Output of a DFT surrogate

With ML-DFT-r2SCAN, we obtain for a neutral iridium vacancy in Ir7Mn (Fmmm) (Ir-rich growth conditions) a change in total magnetic moment of 0.14 μ_B. Calculations on a neutral gallium vacancy in GaYO3 (P6_3cm) (Ga-rich growth conditions) with ML-DFT-r2SCAN yield a change in total magnetic moment of 0.99 μ_B. With ML-r²SCAN+U, we obtain for a neutral oxygen vacancy in Nb2CoSr3O9 (P-3m1) (O-rich growth conditions) a change in total magnetic moment of 0.01 μ_B. With ML-DFT-r2SCAN, we obtain for a neutral Zn vacancy in Zn2Si3TeO10 (P4332) (Zn-rich) a change in total magnetic moment of 1.78 μ_B. Calculations on a neutral Ta vacancy in LaTaAl4Te9O28 (C2) (Ta-rich) with ML-r²SCAN+U yield a change in total magnetic moment of 1.33 μ_B. With ML-DFT-r2SCAN, we obtain for a neutral ruthenium vacancy in AlRu2Pa (Fm-3m) (Ru-rich growth conditions) a change in total magnetic moment of 0.00 μ_B. With ML-DFT-r2SCAN, we obtain for a neutral Mg vacancy in NiMgGe (P2) (Mg-rich) a change in total magnetic moment of 0.00 μ_B. With ML-r²SCAN+U, we obtain for a neutral silicon vacancy in strontium orthosilicate (Fd-3m) (Si-rich growth conditions) a change in total magnetic moment of 0.28 μ_B.